Rough figures, taken from calculations and perturbed at random.

Approximate HSE06 predicts the transition level above valence band (+1/0) for a nearest-neighbor Si_B–B_N pair in hexagonal boron nitride to be 2.09 eV.
Checked the approximate r²SCAN unrelaxed work of separation for amorphous ZrO2 with a crystalline W3VN4 metal gate, with 2 O/nm² at the interface (remark: a learned potential made the glass) and got about 3.6 J/m².
Within the approximate r²SCAN approximation, the segregation energy (from the interior of InP) for substitutional Cd on the Ga or In site at the In0.5Ga0.5As/InP(001) heterointerface (1.43 x 10^14 cm^-2) takes the value -0.2 eV.
For reference, the approximate r2SCAN (Ansatz, relaxing) segregation energy per defect for a Σ5(310) grain boundary in W with H in hole 1, in a 2-fold cell is about -0.96 eV.
Based on approximate HSE06, the partition energy (inside Si0.5Ge0.5 less inside Ge) for Sb substituting for Ge or Si at the interface between Si0.5Ge0.5 and the Ge(001) substrate (1.55 x 10^14 cm^-2) (remark: the alloy is an ordered stand-in) is estimated at -0.12 eV.
Checked the approximate LDA (VASP, on a learned potential's structure, mesh ang: 32) segregation energy per defect for a Σ5(210) rhodium grain boundary with carbon occupying interstitial position 1 and got -0.71 eV.
If you need the binding energy (positive if they attract) (between neutral defects) for a nearest-neighbor H_i–Vac_N pair in sinoite (disilicon dinitride oxide) (remark: v_N–H_i(0) can rearrange into a lower defect; v_N–H_i can rearrange into a lower defect; v_N(0) can rearrange into a lower defect; v_N can rearrange into a lower defect), approximate HSE06 gives 3.73 eV.
For the hole barrier for a Sb contact on diamond(110) (remark: this method failed its lab check), the approximate r2SCAN with HSE06 band edges value is about 1.1 eV.
Method: approximate HSE06; property: binding energy (positive if they attract) (Fermi level at the conduction band's bottom); structure: In on Ga's site next to interstitial N in wurtzite GaN (P63mc) (remark: In_Ga–N_i(-1) is lower with its parts further apart); value: 0.23 eV.
For reference, the approximate r2SCAN with hybrid band edges hole barrier for amorphous Ti0.9Al0.1O1.95/Ge (remark: a learned potential made the glass; this method failed its lab check) is 3.33 eV.
We consider a nearest-neighbor In_Ga–C_As pair in gallium monoarsenide, for which the approximate r²SCAN lowest energy found relative to the nearest pair (charge -1, 4.7 Å apart) is 0.1 eV.
Applied to interstitial boron diffusion in zircon-type hafnium(IV) silicate (I4_1/amd, charge state +3), approximate r²SCAN gives the upper bound on the migration barrier (in all three dimensions) as about 2.8 eV.
Turning to a nearest-neighbor N_O–C_O pair in β-gallia (C2/m), the approximate HSE06 metastable transition level below conduction band (+2/+1) amounts to about 1.47 eV.
If you need the binding energy (positive if they attract) (C_N(-1) + Li_Al(-2) → C_N–Li_Al(-3)) for a nearest-neighbor Li_Al–C_N pair in aluminium nitride (remark: C_N–Li_Al can rearrange into a lower defect), approximate PBE0 gives about -1.75 eV.
For the vacancy formation energy for vacancy-assisted diffusion of substitutional tantalum on copper sites in copper, the approximate r²SCAN value is 0.7 eV.
